Note: every value here is a machine-learned estimate of the named method's result; none was calculated or measured. Some random noise has been added.

With exchange and correlation described by ML-r2SCAN, the work of separation (relaxed, with the impurity staying on whichever surface gives the lower energy) for Sb(0001) bonded to MnP-type NiSi(111) with H at 7.0 atoms per nm² in between (remark: not checked against measurements) is 0.5 J/m2.
What does ML-r2SCAN give for the relaxed work of separation of Ni(001)/Nb2O5(110) (B-type pentoxide structure) with H at a coverage of 0.25 ML between film and substrate (remark: not checked against measurements)? 0.9 J/m2.
The ML-r2SCAN+rVV10 value of the work of adhesion (energy per area to part the interface into relaxed surfaces, leaving the impurity where the energy is lower) for rhombohedral trifluoride-type AlF3(11-20) covered first with 3.9e14 S atoms per square centimetre and then with Sn(100) (remark: this method failed a lab check: a work of adhesion's change between two substrates) is about 0.4 J/m2.
For reference, the ML-r2SCAN+rVV10 work of separation after relaxation for the V(110)/YOF(0001) (rhombohedral oxyfluoride structure) interface with 12.1 atoms of F per square nanometre (remark: this method failed a lab check: a work of adhesion's change between two substrates) is 0.4 J/m2.
Entry for Cr(110)/Zr-ended orthorhombic perovskite-type SrZrO3(101) with O at 11.9 atoms per nm² between film and substrate (remark: not checked against measurements): ML-r2SCAN relaxed work of adhesion = 0.98 J/m².
Using ML-r2SCAN+rVV10, we find that the relaxed adhesion energy (work per area to split the interface, minimized over which surface keeps the impurity) for the Bi(0001)/Al-ended V2AlC(0001) (211 MAX structure) interface after the addition of F at a dose of 1.1e15 cm^-2 (remark: this method has passed no lab check, and failed one on pairs that react) is 0.4 J/m².
ML-r2SCAN puts the impurity-modified work of separation for the Cr(110)/rock salt-type MgO(110) interface with 13.4 atoms of B per square nanometre (remark: not checked against measurements) at 2.20 J/m².
In the ML-r2SCAN+rVV10 description of the NiAl(110)/antifluorite-type Li2O(110) interface with 4.5 atoms of Cl per square nanometre (remark: this method failed a lab check: a work of adhesion's change between two substrates), the relaxed work of adhesion is about 0.67 J/m².
This section concerns Tl(0001) in contact with SnO2-ended cubic perovskite-type BaSnO3(001) across an interface containing C at a dose of 2.5e14 cm^-2 (remark: not checked against measurements), whose relaxed interfacial work of separation in ML-r2SCAN is 0.1 J/m².
If you need the relaxed work of separation (cost per unit area of detaching the film, with the impurity on the more favourable face) for V(110) bonded to LiTaO3(10-10) (lithium niobate structure) with Cr at a dose of 6.4e14 cm^-2 in between (remark: this method failed a lab check: a work of adhesion's change between two substrates), ML-r2SCAN+rVV10 gives about 1.9 J/m2.
Note on the Sn(100)/ReB2(11-20) (rhenium diboride structure) stack with 7.1 C atoms per square nanometre between the layers (remark: not checked against measurements): work of separation after relaxation with ML-r2SCAN is about 0.9 J/m2.
